Q: What does ML-r2SCAN shifted to the HSE06 gap give for Li8MgZn4Cd3As8 in R3?
A: The photon energy at which the direct absorption coefficient reaches 10 μm⁻¹ is 2.41 eV.